Machine-learning estimates, not calculations

[ML-predicted HSE06] diamond-cubic Ge (space group Fd-3m), zinc–chromium defect pair (Zn_Ge–Crᵢ): binding energy (positive if they attract) (Zn_Ge(-2) + Cr_i(+1) → Zn_Ge–Cr_i(-1)) = 0.87 eV
[ML-HSE06] bixbyite In₂O₃, phosphorus–vacancy defect pair (P_In–V_O): binding energy (positive if they attract) (between neutral defects) = 1.11 eV